Values estimated by a neural network (not first-principles results)

At the ML-r2SCAN+rVV10 level, amorphous Hf82Ca18 oxynitride with 23% N (remark: a learned potential made the glass) shows a Young's modulus of 138 GPa.